Crystal, Symmetry, System, Functional, Remark, Result
NiSb2 on CdSe(000-1), -, -, ML-r2SCAN with HSE06 band edges, this method failed a lab check, n-SBH 0.3 eV
Zn (zinc), "P6₃/mmc, no. 194", dilute Si solute, ML-r²SCAN, -, solution energy E_sol (elemental solute reference) 0.8 eV
I4₁/amd BaCu₂O₂(001) grown on I4̄2m Cu₂CdSnS₄(001), -, -, ML-r2SCAN+rVV10, this method failed a lab check, work of interfacial separation 1.2 J m-2
HfSi₇Te₈Se₈ (100) surface, "Pbam, no. 55", -, ML-r2SCAN+rVV10, -, surface energy per unit area 0.2 J m-2